Estimates from a network trained on simulations for real and hypothetical materials:

When monoclinic Sc2CoSi3O12 (space group #6) is calculated with ML-r2SCANh, the static dielectric constant is 9.
When the Na_Li–Li_Na double antisite in orthorhombic NaLiSe (space group #62) (charge: 0) is calculated with ML-r2SCAN+rVV10, the energy to exchange two nearby atoms is 0.5 eV.
We ran ML-r²SCAN on the (110) surface of DyCu4Ga (space group F-43m) and found that its work function is 4.1 eV.
When a (2 1 1)-oriented surface of tetragonal RbAl6O2N5 (space group #115) is calculated with ML-r2SCAN+rVV10, the surface energy is 2.0 J/m².
When the (10-10) surface of Rb2Ca2Si2O7 (space group P-31m) is calculated with ML-r²SCAN, the ionization potential is 3.7 eV.
When Hg on Te's site in Mg2HgTe3 (space group Cc) is calculated with ML-DD-RSH-CAM (remark: further charges may be stable), the transition level above valence band (0/-1) is 2.1 eV.
When bilayer NbCoTe2 is calculated with ML-r2SCAN+rVV10 (remark: this method failed a lab check), the work of separation is 0.37 J/m².
We ran ML-r²SCAN on HfTi3C4 (space group P1) and found that its bulk modulus is 246 GPa.
When the interface of KxNa1−xNbO3 (x = 0.5) with PbHfxTi1−xO3 (x = 0.25), (001) orientation, at the in-plane lattice constant of NaSbO3 is calculated with an ML model of a dielectric-dependent hybrid + SOC (remark: this method failed a lab check), the hole barrier from the first layer into the second is -1.3 eV.
When a tetragonal Cs2HgO2 (001)/orthorhombic Si2N2O (110) stack is calculated with ML-r2SCAN+rVV10 (remark: this method failed a lab check), the work of separation is 1.0 J/m².
When Rh on Hf's site in Hf2N2Se (space group P63/mmc) is calculated with ML-HSE (remark: further charges may be stable), the transition level above valence band (+1/0) is 0.0 eV.
When monoclinic C7H5ClN2O (space group #14) is calculated with ML-r2SCANh, the formation energy is -0.1 eV per atom.
We ran ML-HSE06 + SOC on the interface of InP with Hg0.125Zn0.375Cd0.5Se0.5625Te0.4375, (001) orientation, at the in-plane lattice constant of AlSb (remark: this method failed a lab check) and found that its hole barrier from the first layer into the second is 0.1 eV.
When ML GaSe in contact with CoSi2 (111) is calculated with ML-r2SCAN+rVV10, the unrelaxed work of separation is 0.3 J/m².
When RbPrSiO4 (space group P21/m) is calculated with ML-r²SCAN, the hole mass is 5 m_e.
We ran ML-r2SCAN+rVV10 on a (0001)-oriented surface of rhombohedral Ge3As2Se6 (space group #166) and found that its ionization potential is 5.0 eV.
When Rb2Tl8Al10HfGe9O40 (space group P1) is calculated with ML-HSE, the static dielectric constant is 12.
When Mn9Fe4O24 (space group R-3) is calculated with ML-r2SCAN+U and HSE06, the electronic permittivity is 6.5.
We ran ML-HSE on a nitrogen substitutional on oxygen in trigonal CaAs2O6 (space group #162) (remark: further charges may be stable) and found that its transition level above valence band (+1/0) is 1.2 eV.
We ran ML-r²SCAN on orthorhombic SiPb2Se2O5 (space group #44) and found that its bulk modulus is 47 GPa.
When a neutral vacant silicon site in trigonal SrSi4O9 (space group #150) (Si-rich regime) is calculated with ML-r²SCAN, the formation energy is 12.9 eV.
When a tetragonal SrMoO4 (001)/hexagonal LaCu2 (10-11) stack is calculated with ML-r2SCAN+rVV10 (remark: this method failed a lab check), the work of separation is 1.4 J/m².
We ran ML-r²SCAN on hexagonal Hf2ZnC (space group #194) and found that its resistivity at 300 K is 37 μΩ cm.
We ran ML-r²SCAN on a (0 0 1)-oriented surface of orthorhombic ScAg2Sn (space group #62) and found that its adsorption energy of S by r2SCAN is -2.3 eV.